Machine-learning estimates, not calculations

With estimated r2SCAN+rVV10, we obtain for Pd13Te3 (111) [Fd-3m] with a Nb2GaC (0001) [P63/mmc] overlayer a work of separation W_sep of 4.47 J m-2.

Calculations on Ru(0001) on Mo2N(101) (anti-anatase structure) with estimated r2SCAN+rVV10 (remark: this method has passed no lab check, and failed one on pairs that react) yield a work of separation W_sep of 4.31 J m-2.

Calculations on MgB7 (001) [Imma] with a Cu2CdGeSe4 (103) [I-42m] overlayer with estimated r2SCAN+rVV10 yield a work of separation W_sep of 1.85 J m-2.

Calculations on Fm-3m SrO(100) on R-3 BaSnF6(10-10) with estimated r2SCAN+rVV10 yield a work of separation W_sep of 0.51 J m-2.

With estimated r2SCAN+rVV10, we obtain for Pm-3m TmIn3(100) on P63/mmc Cr2AlC(0001) a work of separation W_sep of 3.47 J m-2.

Calculations on P-3m1 Ta2C(01-11) on I41/amd Sn(100) with estimated r2SCAN+rVV10 yield a work of separation W_sep of 2.42 J m-2.

Calculations on F-43m AlAs(110) on Ia-3 La2O3(110) with estimated r2SCAN+rVV10 yield a work of separation W_sep of 1.88 J m-2.

With estimated r2SCAN+rVV10, we obtain for K2HgO2 (001) [I4/mmm] with a Li2O (111) [Fm-3m] overlayer a work of separation W_sep of 0.39 J m-2.

With estimated r2SCAN+rVV10, we obtain for the rhenium trioxide-structured ReO3 (110)/Nb (110) interface (remark: this method has passed no lab check, and failed one on pairs that react) a work of separation W_sep of 3.38 J m-2.

Calculations on Rh (100) [Fm-3m] with a W (110) [Im-3m] overlayer with estimated r2SCAN+rVV10 yield a work of separation W_sep of 6.59 J m-2.

Calculations on Fd-3m YRh2(100) on Pm-3m MgAu(100) with estimated r2SCAN+rVV10 yield a work of separation W_sep of 2.73 J m-2.

Calculations on Ti3Al (20-21) [P63/mmc] with an Au (110) [Fm-3m] overlayer with estimated r2SCAN+rVV10 yield a work of separation W_sep of 3.78 J m-2.

Calculations on TaP (101) [I41md] with a CoAl (110) [Pm-3m] overlayer with estimated r2SCAN+rVV10 yield a work of separation W_sep of 3.43 J m-2.

With estimated r2SCAN+rVV10, we obtain for ZrNi3 (0001) [P63/mmc] with a HfB2 (11-20) [P6/mmm] overlayer a work of separation W_sep of 4.46 J m-2.

With estimated r2SCAN+rVV10, we obtain for CsS (011) [Immm] with a Na (110) [Im-3m] overlayer (remark: this method failed a lab check: work of separation) a work of separation W_sep of 0.23 J m-2.

Calculations on GeO2 (10-11) [P3121] with a SiO2 (10-11) [P3221] overlayer with estimated r2SCAN+rVV10 yield a work of separation W_sep of 3.43 J m-2.